Neural-network predictions for possibly hypothetical materials:

When Ba1 O9 P3 Rb1 [P-1, no. 2] is calculated with ML-r²SCAN (remark: without LO-TO splitting), the highest phonon wavenumber at q = 0 (without LO–TO splitting) is 1299 cm⁻¹.